amorphous Si61Ba31Al8 oxide
functional: ML-r2SCAN with HSE06's shift
remark: a learned potential made the glass; this method failed a lab check
predicted Tauc gap: 6.20 eV

melt-quenched amorphous Hf–Si–Y–O–N (26.2 at.% Hf, 8.1 at.% Si, 6 at.% Y, 23.9 at.% O and 35.8 at.% N)
functional: ML-r2SCAN with HSE06's shift
remark: a learned potential made the glass; this method failed a lab check
predicted Tauc gap: 3.34 eV

melt-quenched amorphous Zn$_{19.6}$Si$_{11.3}$La$_{10.8}$O$_{58.3}$
functional: ML-r2SCAN with HSE06's shift
remark: a learned potential made the glass; this method failed a lab check
predicted Tauc gap: 4.45 eV

melt-quenched amorphous B$_{33.4}$Mg$_{6.2}$Al$_{1.6}$O$_{58.8}$
functional: ML-r2SCAN with HSE06's shift
remark: a learned potential made the glass; this method failed a lab check
predicted Tauc gap: 7.40 eV

melt-quenched amorphous Ta$_{13.7}$Si$_{12.4}$Nb$_{4.2}$O$_{69.7}$
functional: ML-r2SCAN with HSE06's shift
remark: a learned potential made the glass; this method failed a lab check
predicted Tauc gap: 4.69 eV

amorphous As81Al19 oxynitride with 64% N
functional: ML-r2SCAN with HSE06's shift
remark: a learned potential made the glass; this method failed a lab check
predicted Tauc gap: 3.20 eV

amorphous Al63Zr20Sr10La7 oxide
functional: ML-r2SCAN with HSE06's shift
remark: a learned potential made the glass; this method failed a lab check
predicted Tauc gap: 5.67 eV

melt-quenched amorphous Si–Sc–O–N (28.4 at.% Si, 11 at.% Sc, 35.1 at.% O and 25.4 at.% N)
functional: ML-r2SCAN with HSE06's shift
remark: a learned potential made the glass; this method failed a lab check
predicted Tauc gap: 4.53 eV

melt-quenched amorphous Y–Ta–Zr–B–O–N (17.5 at.% Y, 8.6 at.% Ta, 7.4 at.% Zr, 3.7 at.% B, 52.1 at.% O and 10.7 at.% N)
functional: ML-r2SCAN with HSE06's shift
remark: a learned potential made the glass; this method failed a lab check
predicted Tauc gap: 3.99 eV

amorphous Y43Hf32Ni25 oxide
functional: ML-r2SCAN with HSE06's shift
remark: a learned potential made the glass; this method failed a lab check
predicted Tauc gap: 4.73 eV

melt-quenched amorphous Si$_{22.6}$K$_{10.9}$B$_{3.1}$P$_{2.3}$O$_{61.1}$
functional: ML-r2SCAN with HSE06's shift
remark: a learned potential made the glass; this method failed a lab check
predicted Tauc gap: 6.49 eV

melt-quenched amorphous SbTeSe (atomic ratio Sb:Te:Se = 34:41:25)
functional: ML-r2SCAN with HSE06's shift
remark: a learned potential made the glass; this method failed a lab check
predicted Tauc gap: 0.80 eV

melt-quenched amorphous GeAsTe (atomic ratio Ge:As:Te = 36:12:52)
functional: ML-r2SCAN with HSE06's shift
remark: a learned potential made the glass; this method failed a lab check
predicted Tauc gap: 0.48 eV

melt-quenched amorphous Ba$_{16.8}$Mg$_{14.7}$Nb$_{10.5}$O$_{57.9}$
functional: ML-r2SCAN with HSE06's shift
remark: a learned potential made the glass; this method failed a lab check
predicted Tauc gap: 4.73 eV

melt-quenched amorphous Hf–Si–Al–O–N (16.8 at.% Hf, 13.2 at.% Si, 10 at.% Al, 30 at.% O and 30 at.% N)
functional: ML-r2SCAN with HSE06's shift
remark: a learned potential made the glass; this method failed a lab check
predicted Tauc gap: 3.88 eV

amorphous Ca32Al31B19Si18 oxide
functional: ML-r2SCAN with HSE06's shift
remark: a learned potential made the glass; this method failed a lab check
predicted Tauc gap: 6.24 eV

amorphous Sn18Te70S12
functional: ML-r2SCAN with HSE06's shift
remark: a learned potential made the glass; this method failed a lab check
predicted Tauc gap: 0.35 eV

melt-quenched amorphous SbTeSe (atomic ratio Sb:Te:Se = 7:79:14)
functional: ML-r2SCAN with HSE06's shift
remark: a learned potential made the glass; this method failed a lab check
predicted Tauc gap: 0.52 eV

amorphous Si60Ti35Zn5 oxide
functional: ML-r2SCAN with HSE06's shift
remark: a learned potential made the glass; this method failed a lab check
predicted Tauc gap: 4.67 eV

melt-quenched amorphous GeSbS (atomic ratio Ge:Sb:S = 12:35:53)
functional: ML-r2SCAN with HSE06's shift
remark: a learned potential made the glass; this method failed a lab check
predicted Tauc gap: 1.25 eV

melt-quenched amorphous Hf$_{18.9}$Y$_{10.2}$Si$_6$O$_{65}$
functional: ML-r2SCAN with HSE06's shift
remark: a learned potential made the glass; this method failed a lab check
predicted Tauc gap: 5.67 eV

melt-quenched amorphous Si–W–O–N (34.9 at.% Si, 3.9 at.% W, 20.8 at.% O and 40.4 at.% N)
functional: ML-r2SCAN with HSE06's shift
remark: a learned potential made the glass; this method failed a lab check
predicted Tauc gap: 3.72 eV

melt-quenched amorphous Nb$_{17.2}$Ge$_{7.9}$W$_{4.1}$O$_{70.9}$
functional: ML-r2SCAN with HSE06's shift
remark: a learned potential made the glass; this method failed a lab check
predicted Tauc gap: 4.22 eV

melt-quenched amorphous GeTeSe (atomic ratio Ge:Te:Se = 19:34:47)
functional: ML-r2SCAN with HSE06's shift
remark: a learned potential made the glass; this method failed a lab check
predicted Tauc gap: 1.08 eV